Machine-learning estimates, not calculations

{"compound": "4H-SiC", "system": "substitutional B on the Si site and the F-on-C substitution on neighbouring sites", "method": "ML-predicted HSE06", "remark": "shallow levels aren't counted", "transition level above valence band (+2/+1) [eV]": 1.81}
{"compound": "zinc-blende GaAs", "system": "Cu on Ga's site next to interstitial C", "method": "estimated HSE06", "remark": "shallow levels aren't counted", "transition level for -1/-2 relative to the VBM [eV]": 0.96}
{"compound": "HfZrO4", "space_group": "Pc", "system": "nearest-neighbor pair of a Ti atom occupying a Hf site and a Li atom occupying a Hf site, an ordered alloy", "method": "ML-estimated HSE06", "remark": "shallow levels aren't counted", "(+1/0) level measured from the valence band maximum [eV]": 0.68}
{"compound": "bixbyite In2O3", "system": "O vacancy paired with interstitial Ni", "method": "estimated HSE06", "remark": "shallow levels aren't counted", "+4/+2 level relative to the VBM [eV]": 1.3}